Estimates for ideal, clean interfaces

At the surrogate r²SCAN+rVV10 level, Nb2AlC(0001) on a TaRu(110) substrate shows an interface separation energy of 5.29 J/m².